Surrogate-model predictions (not first-principles results):

BaSc$_2$S$_3$ (space group P-3m1, no. 164) by ML-DFT (r2SCAN) -> imaginary part of the dielectric constant due to interband transitions at 1.25 eV 5.20
In$_{0.1875}$Al$_{0.375}$Ga$_{0.4375}$As/silicon heterostructure, (001) orientation, at the in-plane lattice constant of InP by ML-HSE06 with spin–orbit coupling -> estimated bandgap of Si 0.419 eV